| Crystal | Symmetry | System | Method | Remark | Result |
|---|---|---|---|---|---|
| Bi4Cu4S9 | Pnma | As on S's site, in the growth that favours it most | ML-r2SCAN with HSE06 band edges | further charges may be stable | formation energy with the Fermi level at midgap 0.73 eV |
| C<sub>11</sub>H<sub>10</sub>AgCl<sub>3</sub>O<sub>3</sub> | P2/c, no. 13 | - | ML-HSE06 hybrid DFT | - | estimated energy gap 3.76 eV |